monoclinic ThPd₆CaSe₄S₄ [P2/m, #10], (100) surface plane; an ML model of the study of adsorption in HSE06 (starting from r2SCAN's structures); ΔE_ads(OH) at the HSE06 level: -0.29 eV